Calculated results with some random noise added

Task: estimate the approximate DFT-HSE06 result for the (F_i–C_Si) defect complex in c-silicon.
Answer: association energy (EF at the VBM, positive means attraction) 0.29 eV

Task: estimate the approximate DFT-HSE06 result for the (Si_Ge–N_O) defect complex in alpha-quartz germanium oxide (P3_121, No. 152).
Answer: association energy (N_O^{0} + Si_Ge^{0} ⇌ (N_O–Si_Ge)^{0}, positive means attraction) -0.66 eV

Q: What does approximate DFT-HSE06 give for Ca on Ga's site next to interstitial F in wurtzite GaN (P63mc) (remark: Ca_Ga–F_i can rearrange into a lower defect; F_i can rearrange into a lower defect)?
A: The association energy (Ca_Ga^{-1} + F_i^{-1} ⇌ (Ca_Ga–F_i)^{-2}, positive means attraction) is 0.71 eV.

Task: estimate the approximate DFT-HSE06 result for the (H_i–F_O) defect complex in α-quartz silicon dioxide (P3_221, No. 154).
Answer: association energy (F_O^{+1} + H_i^{-1} ⇌ (F_O–H_i)^{0}, positive means attraction) 3.67 eV

Task: estimate the approximate DFT-HSE06 result for Sr on Hf's site next to Ta on Hf's site in HfO2 (Pca21).
Answer: association energy (neutral defects, positive means attraction) 3.17 eV

Task: estimate the approximate DFT-HSE06 result for the (H_i–Si_Hf) defect complex in ordered Hf0.5Zr0.5O2 (Pc, No. 7) (an ordered alloy).
Answer: association energy (neutral defects, positive means attraction) 1.2 eV

Task: estimate the approximate DFT-HSE06 result for Be on Si's site next to Ti on Si's site in 4H-SiC (P63mc).
Answer: (0/-1) defect level above the top of the valence band 0.15 eV

Task: estimate the approximate DFT-HSE06 result for the (F_i–F_i) defect complex in baddeleyite (zirconium oxide) (remark: the host may rearrange around F_i–F_i(0)).
Answer: (0/-2) defect level below the bottom of the conduction band 2.9 eV

Q: What does approximate DFT-HSE06 give for F on O's site next to N on O's site in alpha-Al2O3 (R-3c)?
A: The (+1/0) defect level above the top of the valence band is 2.16 eV.

Q: What does approximate DFT-HSE06 give for Ga on Ge's site next to interstitial F in diamond-cubic Ge (Fd-3m)?
A: The association energy (Ga_Ge^{-1} + F_i^{-1} ⇌ (Ga_Ge–F_i)^{-2}, positive means attraction) is -0.72 eV.

Q: What does approximate DFT-HSE06 give for As_Ga in zinc-blende gallium(III) arsenide?
A: The (+1/0) defect level below the bottom of the conduction band is 0.48 eV.

Q: What does approximate DFT-HSE06 give for the (P_Si–C_Si) defect complex in beta-silicon nitride (remark: C_Si–P_Si(-5) can rearrange into a lower defect; C_Si–P_Si(-5) has rearranged away from the named sites; the host may rearrange around C_Si–P_Si(-5); C_Si–P_Si(-5) may not be converged; some electrons of C_Si–P_Si(-5) may be the host's own)?
A: The (-3/-5) defect level below the bottom of the conduction band is 0.64 eV.

Task: estimate the approximate DFT-HSE06 result for Sn on Ga's site next to interstitial H in InGaZnO4 (P2/m) (an ordered alloy).
Answer: association energy (Sn_Ga^{+1} + H_i^{+1} + 2 e⁻ ⇌ (Sn_Ga–H_i)^{0}, positive means attraction) -0.14 eV

Q: What does approximate DFT-HSE06 give for Li_Al in wurtzite aluminum nitride?
A: The (+1/0) defect level below the bottom of the conduction band is 4.88 eV.

Q: What does approximate DFT-HSE06 give for the (Vac_Sc–Zr_Sc) defect complex in cubic scandium(III) oxide (Ia-3, No. 206) (remark: the host may rearrange around Zr_Sc–v_Sc(+2); the host may rearrange around v_Sc(+1))?
A: The association energy (Zr_Sc^{+1} + Vac_Sc^{+1} ⇌ (Zr_Sc–Vac_Sc)^{+2}, positive means attraction) is 0.01 eV.

Q: What does approximate DFT-r2SCAN give for diffusion of the Mn_Cu-Vac_Cu complex in fcc copper?
A: The barrier to long-range migration in three dimensions is 0.36 eV.